# Predictions of a model fitted to DFT for possibly hypothetical materials

According to ML-r²SCAN, cubic Ba4DyHoNb2O12 (space group Fm-3m, cubic) has a universal anisotropy of 0.161.

At the ML-r²SCAN+rVV10 level, Ba18Ca9GaSb2P6 (space group C2) shows a universal anisotropy of 0.53.